Estimates, from a fitted model

For each compound: ML-estimated band gap [eV]; ML-estimated temperature of fusion [K]; ML-estimated thermal conductivity [W/(m K)]; ML-estimated formation enthalpy [eV/atom]
Ta11.28Nb0.72MoO33 (C2): 3.77, 1876, 2.7, -2.93
MgLa2GeSb4: 0.23, 1336, 2.9, -0.79
BiCoS: 0.14, 1141, 3.3, -0.31
Pr3SiBi3P8O31: 4.66, 1391, 1.7, -2.65
GdNaSe2: 3.02, 1669, 2.2, -1.90
CLi5N2SnBr3: 2.90, 791, 1.3, -0.97
CeAgP2Se6: 1.64, 1134, 1.4, -0.73
GaN0.9999O0.0001: 3.37, 2459, 180, -0.75
Ag2Li0.7Cu1.3GeS4 (Ibam, No. 72): 2.04, 1040, 0.41, -0.45
Zn0.7Ca0.3O (P63mc, No. 186): 3.79, 1884, 6.4, -2.22
Li1.95Ag0.05Se: 3.40, 1384, 4.3, -1.39
Na0.71Zn0.1Co0.9O2: 1.18, 1302, 4.8, -1.46
Ba0.92Sr1.08ZnWO6: 3.59, 1865, 2.2, -2.72
CuGa0.48In0.52Se2: 1.27, 1247, 3.8, -0.55
Ba2Cr2O12Pr2Zn: 2.15, 1491, 1.5, -2.73
PdCs2Se2: 1.57, 1003, 1.0, -1.04
In2Na2SiSe6 (Cc, No. 9): 2.63, 972, 0.9, -0.87
Na4CdAs2: 1.17, 1023, 1.6, -0.48
FeI3: 2.65, 619, 1.1, -0.30
SrCu3Ba4O12: 1.06, 1401, 1.5, -1.86
NSiB6: 2.62, 2029, 37, -0.32
K1.3Rb0.7ZnS2: 3.81, 1117, 1.2, -1.30
Cu3V6K4Se12S2: 0.45, 1161, 0.9, -0.93
PbS2O6 (P21/c, No. 14): 4.78, 734, 1.4, -1.42